# Predictions of a model fitted to DFT for known or invented materials (not first-principles results)

formula  space group  theory  hole mass [m_e]
HfMoO5  C2/c  ML-r2SCAN  2.17